Crystal & Symmetry & Functional & Modulus of elasticity in shear [GPa] \\
\hline
Hf2Nb7V2TcBMo & P-1 & ML-DFT (r2SCAN) & 59 \\
ScBi3S6 & P21/m & ML-r²SCAN+rVV10 & 19 \\
Ti2Ta3Ge3 & P63/mcm & ML-DFT (r2SCAN) & 87 \\
Sc4SiTe3 & R-3m & ML-r²SCAN+rVV10 & 40 \\
Mg8Pt2Sn & Immm & ML-DFT (r2SCAN) & 29 \\
O9As & Cm & ML-r²SCAN+rVV10 & 9 \\
CaLa10Fe2Si6Ge4 & P1 & ML-DFT (LDA) & 36 \\
Nb2SiN2 & P21/c & ML-DFT (r2SCAN) & 126 \\